Machine-learning estimates for known or invented materials (not simulated directly)

At the ML-PBEsol level, CsK3Ho2Co6Te9 (Immm) shows a G of 18.3 GPa.
At the ML-r²SCAN+rVV10 level, Pb1 Pu1 Te2 (No. 166) shows a G of 22.0 GPa.